Task: estimate the ML-r²SCAN result for V_{Se} (q = 0) in Ba₂₁OSe₆S₈F₁₂ in Cm (Se-rich regime).
Answer: change in net magnetic moment -0.01 μB

Task: estimate the ML-r²SCAN result for a neutral O vacancy in Ra2Si3O8 in P21 (O-rich).
Answer: change in net magnetic moment 0.00 μB

Q: What does ML-r²SCAN give for V_{Fe} (q = 0) in Fe₂In₃ in P3̄m1 (Fe-rich regime)?
A: The change in net magnetic moment is 1.21 μB.

Task: estimate the ML-r²SCAN result for a neutral O vacancy in GaAsO4 in P3121 (O-rich).
Answer: change in net magnetic moment 0.01 μB